Surrogate-model predictions

cubic In2O3, complex of one As atom in place of a host O atom and interstitial Cr at nearest-neighbour separation | estimated HSE06 (remark: shallow levels aren't counted) | +3/+2 thermodynamic level (from VBM): 1 eV
zircon-type HfSiO4, O on Si's site next to Se on O's site | surrogate HSE06 (remark: shallow levels aren't counted) | +3/+2 level, VBM-referenced: 0.79 eV
fluorite CaF2, interstitial Ni atom directly beside I at a site normally held by F | surrogate HSE06 (remark: shallow levels aren't counted) | transition level above valence band (+5/+4): 0.61 eV
4H-SiC, vacant C site immediately neighbouring Sn occupying one C site | ML-predicted HSE06 (remark: shallow levels aren't counted) | (-1/-2) level measured from the valence band maximum: 2.84 eV
HfO2 (Pca21), nearest-neighbour configuration of In at a site normally held by Hf and Ag substituting for Hf | ML-HSE06 (remark: shallow levels aren't counted) | thermodynamic charge transition level (-2/-3) from the valence band: 1.88 eV
diamond cubic Si, Te replacing a Si atom paired with interstitial Cu | ML-estimated HSE06 (remark: shallow levels aren't counted) | position of the +3/+2 level above the VBM: 0.15 eV
Hf0.5Zr0.5O2 in hafnia's polar orthorhombic form, with Hf and Zr in alternate (001) planes, substitutional tungsten on the hafnium sublattice beside substitutional boron on the hafnium sublattice | surrogate HSE06 (remark: shallow levels aren't counted) | thermodynamic charge transition level (0/-1) from the valence band: 3.78 eV
α-Al2O3 (R-3c), Al vacancy beside Re substituting for Al | ML-estimated HSE06 (remark: shallow levels aren't counted) | ε(-2/-3) referenced to the valence band edge: 6.01 eV
C (Fd-3m), extra, interstitial N atom beside a Mo_C substitution | ML-HSE06 (remark: shallow levels aren't counted) | transition level for +1/0 relative to the VBM: 3.52 eV
monoclinic ZrO2, single Mn interstitial directly beside a single Sc atom replacing Zr | ML-HSE06 (remark: shallow levels aren't counted) | thermodynamic +2/+1 level above the valence band: 2.19 eV
alpha-quartz GeO2 (P3121), one Zn atom in place of a host Ge atom as a nearest neighbour of one B atom in place of a host Ge atom | ML-predicted HSE06 (remark: shallow levels aren't counted) | thermodynamic -1/-2 level above the valence band: 2.84 eV
rutile TiO2, Ca_Ti substitution next to Mg replacing a Ti atom | ML-predicted HSE06 (remark: shallow levels aren't counted) | ε(0/-2) referenced to the valence band edge: 0.53 eV